# Approximate values from a learned model for real and hypothetical materials

Cr1 F10 Mn1 (space group P21/c); ML-r2SCAN+U+rVV10 shifted to the HSE06 gap; birefringence at 589 nm: 0.060
Li7 Sb1 Se2 (space group I4/mmm); an ML model of an independent-particle absorption spectrum (r2SCAN, shifted to HSE06's gap); birefringence at 589 nm: 0.043
Cs2 O3 Pu1 (space group C2/m); ML-r2SCAN shifted to the HSE06 gap; birefringence at 589 nm: 0.181
As1 In1 Se3 (space group C2/m); ML-r2SCAN+rVV10 shifted to the HSE06 gap; birefringence at 589 nm: 0.71
As1 Br11 Ca4 K5 Na1 (space group P1); ML-r2SCAN+rVV10 shifted to the HSE06 gap; birefringence at 589 nm: 0.0157
Po2H12Pb3C12I8 (space group P-1); ML-r2SCAN+rVV10 shifted to the HSE06 gap; birefringence at 589 nm: 0.27
Br6 Pb1 Tb1 Tl1 (space group P-31c); ML-r2SCAN+rVV10 shifted to the HSE06 gap; birefringence at 589 nm: 0.049
Ge1 Mg1 Na1 S3 (space group Cmcm); ML-r2SCAN shifted to the HSE06 gap; birefringence at 589 nm: 0.210
TlNa2CuS2 (space group I4/mmm); ML-r2SCAN+rVV10 shifted to the HSE06 gap; birefringence at 589 nm: 0.44
Ag3 Bi4 Ca2 P3 S20 (space group P42/mnm); ML-r2SCAN+rVV10 shifted to the HSE06 gap; birefringence at 589 nm: 0.088
BeZnTeSe (space group C2221); ML-r2SCAN shifted to the HSE06 gap + SOC; birefringence at 589 nm: 0.053
Co2CrGeO6 (space group R3); ML-r2SCAN+U shifted to the HSE06 gap; birefringence at 589 nm: 0.0148
C2 O2 Sc3 Y1 (space group P3m1); ML-r2SCAN shifted to the HSE06 gap; birefringence at 589 nm: 0.65
Nb1 O6 Sn1 W1 (space group P42nm); ML-r2SCAN+U shifted to the HSE06 gap; birefringence at 589 nm: 0.43
C4H4Ag2O4S (space group P21/c); ML-r2SCAN+rVV10 shifted to the HSE06 gap; birefringence at 589 nm: 0.139
Cr2 Cs1 In1 S5 (space group Cmc21); ML-r2SCAN shifted to the HSE06 gap; birefringence at 589 nm: 0.30
Cu5 La2 O10 Sn1 (space group P21/c); ML-r2SCAN shifted to the HSE06 gap; birefringence at 589 nm: 0.30
Br1 F3 Pb1 (space group Pnma); ML-r2SCAN shifted to the HSE06 gap; birefringence at 589 nm: 0.212
Ac1 Br1 Cl1 F1 (space group R3m); ML-r2SCAN+rVV10 shifted to the HSE06 gap; birefringence at 589 nm: 0.0220
K1 S4 Sn1 Y1 (space group P-1); ML-r2SCAN+rVV10 shifted to the HSE06 gap; birefringence at 589 nm: 0.166
Ca2 O6 Ta1 Y1 (space group R-3); ML-r2SCAN shifted to the HSE06 gap; birefringence at 589 nm: 0.035
F4 Tl2 Zn1 (space group P21); ML-r2SCAN shifted to the HSE06 gap + SOC; birefringence at 589 nm: 0.039
trigonal zirconium molybdate (space group P-31c); ML-r2SCAN+rVV10 shifted to the HSE06 gap; birefringence at 589 nm: 0.048
Ir2 Nb1 Sb2 Sc1 (space group Pmn21); ML-r2SCAN shifted to the HSE06 gap; birefringence at 589 nm: 0.084